Estimates, from a fitted model

# ML-estimated room-temperature thermal conductivity [W/(cm K)]; ML-estimated atomic volume [Å³]; ML-estimated melting point T_m [kelvin]; ML-estimated enthalpy of formation [eV/atom]; ML-estimated bulk modulus [GPa]
CuK12Ge4Se15: 0.0070, 30.6, 930, -1.06, 18.7
BaSnS3: 0.0102, 24.7, 1300, -1.36, 53
LiTmTe2 (#166): 0.0158, 28.0, 1600, -1.44, 35.1
Lu2Er2Yb2Ge6O21: 0.0358, 13.03, 2000, -2.91, 146
Ba3Sb4Ti3: 0.0147, 30.6, 1700, -0.88, 42.4
Ba0.7Ge0.3Se: 0.0077, 31.6, 1400, -1.70, 36.2
Cd0.92Zn0.08Te: 0.0284, 32.9, 1300, -0.51, 41.8
Dy3V0.05Nb0.95O7: 0.0097, 13.21, 2300, -3.63, 141
LaVCuO: 0.0371, 16.33, 1500, -1.41, 101
K3AsS4 (potassium thioarsenate): 0.0123, 28.0, 920, -1.04, 18.6
In2FeS1.2Se2.8: 0.0183, 25.3, 1200, -0.61, 37.0
Cu3NbS3.88Se0.12 (#215): 0.0374, 20.3, 1400, -0.71, 44.1
Li0.425Rb0.075GeBa1.75S4: 0.0088, 26.1, 1400, -1.63, 37.0
BiMgRbSb: 0.0148, 35.7, 930, -0.48, 22.6
CdFe2GeS4: 0.0148, 20.1, 1200, -0.56, 57
Sr0.08Mn0.92FeO2: 0.0393, 11.06, 1800, -1.78, 139
Mg0.9Mn0.1O: 0.099, 9.61, 2400, -2.99, 162
Cu0.88Ag0.1InO0.75Te1.25: 0.0111, 21.9, 1100, -0.67, 51
LiY0.16Lu0.84F4: 0.0387, 11.65, 1100, -4.03, 85
LaCu1.19Ag0.06As2: 0.078, 20.5, 1400, -0.86, 88
CuTe3Sn: 0.0118, 30.0, 800, -0.20, 30.7
Co2AlAs3: 0.107, 15.08, 1300, -0.38, 114
Cd2K3I7: 0.00384, 40.1, 640, -1.19, 13.2
SrTi0.998V0.002O3: 0.103, 11.86, 2300, -3.47, 172
MgSb2Ge: 0.065, 30.4, 770, -0.16, 49.0
PbSnSr3F10: 0.0104, 16.01, 1200, -3.43, 61
RuS1.666O0.294: 0.120, 14.24, 1700, -0.72, 193
MgSi0.95Ge0.05N2Gd0.02O0.03: 0.137, 10.87, 2100, -1.40, 179
Sr2Ge0.5Si0.5: 0.0077, 33.6, 1400, -0.51, 31.4
SnMgP2 (#122): 0.080, 24.7, 1200, -0.42, 63
Eu3Tb4S9: 0.0174, 24.1, 1900, -2.40, 68
GePbS2: 0.0084, 23.4, 980, -0.47, 40.8